A fitted model's guesses for real and hypothetical materials (not first-principles results):

ML-r2SCAN+rVV10 run on ZnBeS2 in Pna21, (1 0 0) facet finished: valence band maximum below the vacuum level = 6.62 eV
ML-DFT-r2SCAN run on In in P63/mmc, dilute Te solute finished: solution energy E_sol (elemental solute reference) = 0.09 eV
ML-r2SCAN with HSE06 band edges run on Cu6Zn3Sn3Se4S8 in Cm, Cl dopant on a Se site (Cl_{Se}) (remark: further charges may be stable) finished: E(0/1-) - E_VBM = 0.87 eV
ML-DFT-r2SCAN run on La7InPd10Pt2 in R-3m finished: room-temperature resistivity = 56 μΩ cm